Machine-learning estimates, not calculations

## 4H-SiC (P6_3mc), tantalum interstitial migration, doubly positive
ML-estimated r2SCAN meta-GGA results
migration barrier: 2.17 eV